* a-SiO2/a-HfO2 interface with BeO_x interlayer (Be dose 3.6×10¹⁴ cm⁻²): ML-r²SCAN (remark: a learned potential made the glass; this method failed a lab check; the HfO2 is largely crystalline) ΔVT 0.054 V
* amorphous SiO2/HfO2 interface modified by an oxide layer of 50 at.% Al and 50 at.% In on a cation basis: ML-r²SCAN (remark: a learned potential made the glass; this method failed a lab check; the HfO2 is largely crystalline) ΔVT -0.015 V